VNi₃ (101) (I4/mmm)/SrP (101̄0) (P6̄2m) junction by ML-r2SCAN+rVV10 (remark: this method failed a lab check) => work per unit area to separate the interface into two free surfaces 2.97 J/m^2
SrMg₂Sb₂ (101̄1) (P3̄m1)/Ti (0001) (P6₃/mmc) junction, coincidence cell 3 by ML-r2SCAN+rVV10 (remark: this method failed a lab check) => work per unit area to separate the interface into two free surfaces 1.81 J/m^2